According to ML-GW (G₀W₀@r2SCAN), Si₄H₁₆C₄N₂O₃ (#2) has an estimated energy band gap of 8.57 eV.
According to an ML model of a learned potential, amorphous germanium-silicon-antimony-tellurium (11 at.% Ge, 7 at.% Si, 24 at.% Sb and 58 at.% Te) has a ρ_mass of 5.49 g/cm3.